Estimates, from a fitted model

ML-estimated Debye characteristic temperature [K]
Rh₆W₆C: 380
Ba₀.₉₂Ni₄Sb₅.₈₉Sn₆.₁₁: 270
Cr₀.₇₈Ru₀.₂₂: 490
MnSr₂As₂: 250
Re0.7Mo0.3: 360
iridium(III) selenide (Pbcn): 290
MgSb: 250
Li0.3Nb0.15Ta0.85Se2: 210